Estimates for ideal, clean interfaces

surrogate r2SCAN+rVV10 gives a hexagonal Co(10-10)/Rb2HgO2(001) junction (remark: this method failed a lab check: work of separation) an interface separation energy of 0.85 J/m².
surrogate r2SCAN+rVV10 predicts that a NbSe2(0001)/A15 W(111) junction has an interface separation energy of 2.85 J/m².
surrogate r2SCAN+rVV10 gives P63/mmc RhTe(10-10) on Pnma SrZnO2(001) (remark: this method failed a lab check: work of separation) an interface separation energy of 0.75 J/m².
surrogate r2SCAN+rVV10 predicts that Im-3m Ta(110) on P6/mmm SrAg5(11-21) has an interface separation energy of 2.7 J/m².